Compound, Space group, Theory, Valence-band hole effective mass [m₀]
CrO5As, "P4/n, #85", ML-r²SCAN+U+rVV10, 7.5
C20H22SO4, "P-1, #2", ML-r²SCAN+rVV10, 12.0
C12H8Ag2N4, "C2/c, #15", ML-r²SCAN+rVV10, 3.00
NbScNi2O6, "R32, #155", ML-r²SCAN+U, 4.5